Estimates, from a fitted model

Each compound, then its ML-estimated electron affinity E_A [eV]
Cs3Tb3Be3Cd2Te11, 1.7
SnH5CN2Cl3, 3.4
BaSnH2O4, 2.4
Li2C0.95Ge0.05O3, 1.0
CH5N2SBr3, 3.4
CsK5Ag3As3, 1.5
Rb1.5Cs0.5Se, 0.61
SiH6C2S (space group #92), 1.7
Mg0.95Zn0.05Se (space group #225), 3.3
EuTl2GeSe4, 4.3
Zn1.29Sn0.71N2, 4.3
BaAg2PbS4, 4.1
MgAgPS3.8O0.2, 3.4
P0.485As0.485Se2, 4.1